Approximate values from a learned model for possibly hypothetical materials (not calculations):

## face-centered cubic palladium, dilute Bi dopant
ML-DFT (r2SCAN) results
heat of solution from its element: -0.96 eV

## iridium (Ir) (P6/mmm, hexagonal), dilute Ti dopant
ML-DFT (r2SCAN) results
heat of solution from its element: -2.86 eV